Surrogate-model predictions

surrogate r2SCAN+rVV10 predicts that rhombohedral KYS2(0001) with a cubic Si(110) overlayer has a work of interfacial separation of 0.3 J m-2. surrogate r2SCAN+rVV10 predicts that the interface between Ag(001) and NbB(010) (remark: this method has passed no lab check, and failed one on pairs that react) has a work of separation (WoS) of 2.8 J m-2.